Neural-network predictions for materials that may not exist (not simulated directly):

Calculations on trigonal CaPtNd₂O₆ [P31c] (at a temperature of 300 K) with ML-r²SCAN yield a tunnelling contribution as a percentage of thermal conductivity of 12.4.
With ML-r2SCAN+rVV10, we obtain for trigonal hafnium tantalum selenide (HfTaSe₄) [P3̄m1] a Fermi-level density of states of 0.378 per eV per atom.
With ML-r²SCAN, we obtain for orthorhombic strontium indium hydride (SrInH₅) [Pnma] a hole effective mass along the c axis of 1.12 mₑ.
Calculations on Zn0.375Cd0.625Se/InAs on AlSb(001) with ML-HSE06 + SOC yield a predicted energy gap of InAs of 0.227 eV.
With ML-r²SCAN, we obtain for orthorhombic Y₃Ni₁₂GeAu₂ [Cmmm] a predicted band gap in the presence of spin-orbit coupling of 0.00 eV.
Calculations on monoclinic barium mercury telluride (BaHgTe₂) [P2₁/c] with ML-r2SCAN+rVV10 yield a gap to the next-higher conduction band of 0.22 eV.
Calculations on hexagonal intermetallic La₃V₃PtCo₂ [P6̄2m] with ML-r²SCAN yield an average imaginary part of the interband relative permittivity (800–2500 nm) of 45.5.
With ML-r2SCAN+rVV10, we obtain for BaY2Te4 [Pnma] (at 300 K) a lattice thermal conductivity along [001] of 1.50 W m⁻¹ K⁻¹.